Estimated by a model fitted to DFT

Formula, Symmetry, System, Functional, Result
monoclinic ZrO2, P21/c, F substituting for O next to a Cl_i interstitial, estimated HSE06, binding energy in the neutral charge state 2.06 eV
4H-carborundum, "P63mc, no. 186", Zn dopant on a C site adjacent to a vanadium dopant on a Si site, ML-estimated hybrid DFT (HSE06), binding energy (positive if they attract) (between neutral defects) 1.77 eV